Rough figures, taken from calculations and perturbed at random

| crystal | space group | system | functional | remark | result |
|---|---|---|---|---|---|
| hexagonal GaN | - | B–Ca defect pair (B_Ga–Ca_Ga) | approximate HSE06 hybrid DFT | - | binding energy Eb for EF = Ev + Eg/2 (isolated defects minus complex) 0.25 eV |
| m-HfO2 | - | Ba–Y defect pair (Ba_Hf–Y_Hf) | approximate HSE06 hybrid DFT | the host may rearrange around Ba_Hf–Y_Hf(+2); the host may rearrange around Ba_Hf(+1); a lower state of Ba_Hf(+1) may be missing; the host may rearrange around Y_Hf(+1) | binding energy Eb for Ba_Hf^1+ + Y_Hf^1+ ⇌ (Ba_Hf–Y_Hf)^2+ (isolated defects minus complex) 0.18 eV |
| θ-Al2O3 | C2/m | vacancy of O next to a vacancy of O | approximate HSE06 hybrid DFT | v_O–v_O(+4) has rearranged away from the named sites; v_O–v_O(+4) may not be converged | binding energy Eb for p-type limit, EF = Ev (isolated defects minus complex) -0.63 eV |
| monoclinic ZrO2 | P21/c, #14 | Mg–Sc defect pair (Mg_Zr–Sc_Zr) | approximate HSE06 hybrid DFT | - | binding energy Eb for EF = Ev + Eg/2 (isolated defects minus complex) -0.43 eV |
| sinoite (Si2N2O) | - | B–vacancy defect pair (B_Si–V_N) | approximate HSE06 hybrid DFT | B_Si–v_N can rearrange into a lower defect; v_N(0) can rearrange into a lower defect; v_N can rearrange into a lower defect | binding energy Eb for EF = Ev + Eg/2 (isolated defects minus complex) 2.91 eV |
| 3C-SiC | - | carbon divacancy (V_C–V_C) | approximate HSE06 hybrid DFT | - | binding energy Eb for V_C^1+ + V_C^1+ ⇌ (V_C–V_C)^2+ (isolated defects minus complex) 1.15 eV |
| wurtzite AlN | P63mc, #186 | H–H defect pair (H_i–H_i) | approximate HSE06 hybrid DFT | - | binding energy Eb for H_i^1+ + H_i^1+ ⇌ (H_i–H_i)^2+ (isolated defects minus complex) -0.17 eV |
| diamond cubic Si | Fd-3m, #227 | Au–Se defect pair (Au_Si–Se_Si) | approximate HSE06 hybrid DFT | - | binding energy Eb for Au_Si^1- + Se_Si^0 ⇌ (Au_Si–Se_Si)^1- (isolated defects minus complex) 1.5 eV |